Source of all values: a machine-learned model estimating the named method's output, not calculations or measurements. Some random noise has been added.

The ML-HSE06 result for the association energy (energy released on pairing, with all species neutral) of Y on a host lattice site paired with the W_Si substitutional defect at nearest-neighbour distance in Si (Fd-3m) is about 2.9 eV.
According to ML-r2SCAN, the solute segregation energy (energy with the dopant at its preferred interface site less that with it in the semiconductor) for one S atom in an interstitial position at an interface site in the amorphous Si0.6Ca0.4O1.16N0.29/SiGe(001) stack (remark: an idealized interface; a learned potential made the glass) equals -0.6 eV.
When an interface holding an amount of S equivalent to 2.43 ML between Bi(0001) and B-ended CuAl2-type W2B(001) (remark: not checked against measurements) is treated with ML-r2SCAN, the relaxed interfacial work of separation is 0.1 J/m².
Using ML-HSE06, we find that the binding energy (drop in energy from two distant neutral defects to one neutral pair) for a complex of a single C interstitial and As at a site normally held by Si at nearest-neighbour separation in SiGe is about 0.85 eV.
The entry for O at an interstitial site in the first coordination shell of a vacancy left by a missing Ga atom in Ga2O3 records the ML-HSE06 neutral complex binding energy as 3.7 eV.
In the case of an interface between Ti and Si(110) containing Ti at an interstitial site (remark: an idealized interface), the segregation energy (best interface site versus semiconductor bulk, negative values favour pile-up) from ML-r2SCAN is -3.3 eV.
The defect binding energy (pair and separate parts all uncharged, positive means bound) for the Mo_i defect directly beside a single Cr interstitial in Si2N2O (Cmc21), according to ML-HSE06, is 3.19 eV.
